Properties predicted by machine learning for materials that may not exist:

cesium gallium bismuth telluride (CsGa14BiTe23) [#31] by ML-r2SCAN+rVV10 and r2SCAN → h⁺ polaron eff. mass 1.18 m₀
Mn2PtAu [P21/m] by ML-DFT-r2SCAN → elastic constant C13 105 GPa
rutile RuO2(101) on top of orthorhombic Ca2SnO4(010) by ML-r2SCAN+rVV10 with HSE06 band edges (remark: this method failed a lab check) → hole injection barrier 2.66 eV
intermetallic Hf6Ta6Zn5Co14 [#67] by ML-DFT-r2SCAN → bulk modulus under hydrostatic loading 175 GPa
CoPO3 [#61] by ML-DFT-HSE06 → D_calc 4.08 g cm⁻³
NaLaNiWO6 [#11] by ML-DFT-HSE06 → optical index n 2.09
Ca4ZnCd3Pb [Cmmm] by ML-DFT-r2SCAN → optical dielectric constant (real part, 633 nm) -8.0
La2YSbTe2 [#115] by ML-r2SCAN+rVV10 → transverse sound velocity 2.15 km/s